Properties predicted by machine learning (not simulated directly).

crystal; theory; remark; n-type barrier height [eV]
Fm-3m Ir(111)/P-31m PbSb2O6(11-20) Schottky contact; ML-r2SCAN+rVV10 with HSE06 band edges; this method failed a lab check; 1.44